Neural-network predictions for materials that may not exist (not first-principles results).

We ran ML-r²SCAN on Ca₂Ir₂AsP in #26 and found that its interband contribution to ε2 at 1.5 eV is 16.0.